We used a machine-learned model to estimate what the named method would give for every value below; these are not calculations or measurements. Some random noise has been added.

Note on a single Cr interstitial at an interface site in the Er5Si3/Ge(001) stack (remark: an idealized interface): dopant segregation energy (best interface site relative to the semiconductor interior, negative if the interface is preferred) with ML-r2SCAN is about -3.2 eV.
The predicted interface segregation energy (referenced to the dopant inside the semiconductor, negative if the best interface site attracts it) for the Hf/Ge(001) heterointerface hosting Pt at an interstitial site (remark: an idealized interface), using ML-r2SCAN, is -3.29 eV.
For the nearest-neighbour configuration of Sn occupying one C site and the Ru_i defect in C, the neutral-pair binding energy (positive when the pair is more stable than its separate neutral parts) at the ML-HSE06 level of theory is about 0.7 eV.
The bulk-to-interface segregation energy for the Al_Si substitutional defect at the interface that Si(001) forms with Zr5Pb3 (remark: an idealized interface), according to ML-r2SCAN, is about -1.0 eV.
This section concerns Zn occupying one Si site at the interface of SiGe(110) with an overlayer of Cr3Si (remark: an idealized interface), whose dopant segregation energy in ML-r2SCAN is -1.4 eV.
For the Nb interstitial added to a single In4V defect in Si (Fd-3m) (remark: all defects neutral), ML-HSE06 gives the stepwise interstitial binding energy as 1.0 eV.
What does ML-HSE06 give for the pair binding energy (energy of the isolated neutral defects minus that of the neutral pair) of a single Ag atom replacing La directly beside a vacancy on the Al sublattice in rhombohedral LaAlO3? about -1.1 eV.
The pair binding energy obtained with ML-HSE06 for the Br_O substitutional defect and the Na interstitial on neighbouring sites in rutile TiO2 (remark: all defects neutral) is 1.0 eV.
In the ML-HSE06 description of the first-neighbour pair formed by O substituting for Se and one Cd atom in place of a host W atom in bulk 2H-WSe2, the binding energy (cost of moving the two defects far apart, all species neutral) is 0.9 eV.
The predicted separation energy per unit area (after relaxation, impurity kept on the side that minimizes the energy) for Ag(111)/SrO-ended cubic perovskite-type SrTiO3(001) with 11.0 Cl atoms per square nanometre between film and substrate (remark: not checked against measurements), using ML-r2SCAN, is about 0.94 J/m2.
The table lists the ML-r2SCAN segregation energy (negative when the best interface site is more stable than a site inside the semiconductor) for a single Li interstitial at the interface between Gd3Si5 and Si(110) (remark: an idealized interface) as -0.4 eV.
ML-HSE06 puts the defect-pair binding energy (all species neutral, positive for attraction) for a pair of adjacent defects in ZnSe comprising Cr at an interstitial site and the Bi_Zn substitutional defect at about 1.4 eV.
Within ML-HSE06, the binding energy (neutral pair relative to its separate neutral parts, positive if bound) for a vacancy on the Se sublattice with La substituting for Zn as its nearest neighbour in ZnSe (F-43m) comes to 1.21 eV.
Q: What is the ML-r2SCAN interfacial segregation energy (energy at the preferred interface site, taking the semiconductor interior as zero) for B on a host lattice site at the junction of WB (relaxed from COD 9008954) and Si(001) (remark: an idealized interface)? A: -0.63 eV.
The pairing energy (isolated neutral defects minus neutral pair, positive if bound) obtained with ML-HSE06 for Cd on the Mg sublattice and Br substituting for O side by side in MgO is about 1.2 eV.
